Machine-learning estimates, not calculations

Calculations on cubic Cu(111)/cubic Rh(110) with ML-predicted r²SCAN+rVV10 yield a work of separation W_sep of 3.8 J m-2.